Ho on AlGaN2(0001) was studied in ML-r2SCAN, where its interfacial energy σ equals -2.1 J/m2.

Within ML-r2SCAN, Pd$_{5}$B$_{2}$ on a ZnTe (001) substrate is found to have an interfacial energy σ of 0.7 J/m2.

Within ML-r2SCAN, TiCu on a β-Ga$_{2}$O$_{3}$ ($\bar{2}$01) substrate is found to have an interfacial energy σ of -3.3 J/m2.

HfRh3 on ZnO(000-1) was studied in ML-r2SCAN, where its interfacial energy σ equals -0.7 J/m2.

LaIr$_{2}$ on a Si (001) substrate was studied in ML-r2SCAN, where its interfacial energy σ equals -0.3 J/m2.

ScCo$_{2}$ on a GaN (0001) substrate was studied in ML-r2SCAN, where its interfacial energy σ equals 0.1 J/m2.

TaGe$_{2}$ on a H-terminated diamond (110) substrate was studied in ML-r2SCAN, where its interfacial energy σ equals 0.7 J/m2.

WSi$_{2}$ on an InAlP$_{2}$ (110) substrate was studied in ML-r2SCAN, where its interfacial energy σ equals 1.9 J/m2.